Estimated by a model fitted to DFT

## cubic V3Sb (100)/orthorhombic GeS (100)
estimated r2SCAN+rVV10 results
remark: this method failed a lab check: work of separation
work of separation: 2.3 J/m²